Rough figures, taken from calculations and perturbed at random

Formula, Symmetry, System, Theory, Remark, Result
wurtzite GaN, -, complex of O replacing a N atom and a N atom at an interstitial site, approximate HSE06, -, binding energy evaluated at mid-gap 0.29 eV
bixbyite In2O3, -, N substituting for O with F on the O sublattice as its nearest neighbour, approximate HSE06, -, binding energy of the neutral pair 1.25 eV
ferroelectric orthorhombic HfO2, -, N on O's site next to interstitial H, approximate HSE06, -, charge-neutral pair binding energy 4.54 eV
3C-SiC, -, first-neighbour pair formed by B occupying one C site and a single Al atom replacing Si, approximate HSE06, Al_Si(0) may not be converged, binding energy of the complex formed via Al_Si(0) + B_C(0) → Al_Si–B_C(0) 1.16 eV
silicon, -, Zn substituting for Si adjacent to one Fe atom in an interstitial position, approximate HSE06, -, binding energy of the neutral pair 2.02 eV
cubic BN, -, C_B-V_N complex, approximate HSE06, C_B–v_N can rearrange into a lower defect; v_N can rearrange into a lower defect, binding energy (Fermi level at the valence band's top) -1.35 eV
quartz (SiO2), P3221, C_Si substitution next to Ga replacing a Si atom, approximate HSE06, -, "binding energy, neutral complex from neutral partners 1.15 eV"